The (211) surface of ScMg2Si2 in P4/mbm was studied in ML-BEEF-vdW, on RPBE's structures, where its adsorption energy of H by BEEF-vdW equals -0.57 eV.

Within ML-RPBE, the (112) surface of MgAl2Sb2Te in Imm2 is found to have an adsorption energy of H by RPBE of 0.46 eV.